Estimates, from a fitted model

ML-estimated band gap [eV]:
Zn2AsN3 is 2.85
Co2In4O9 [P-3c1, trigonal] is 2.16
CaK2O8S2 is 7.79
Cs2AgBiBr5.85I0.15 is 2.16
Cs0.99Na0.01AuSe is 2.22
Ba2Nd0.97Eu0.03TaO6 is 4.35
SrPO4 is 7.42
InAs0.88P0.12 is 0.46